Estimated by a model fitted to DFT

| formula | system | functional | result |
|---|---|---|---|
| baddeleyite-type hafnium oxide | beryllium–iron complex (Be_Hf–Fe_Hf) | ML-predicted HSE06 | binding energy (positive if they attract) (Be_Hf(0) + Fe_Hf(-1) → Be_Hf–Fe_Hf(-1)) 0.74 eV |
| sapphire (alumina) | tin–zinc complex (Sn_Al–Zn_Al) | ML-predicted HSE06 | binding energy (positive if they attract) (Fermi level at the valence band's top) -0.3 eV |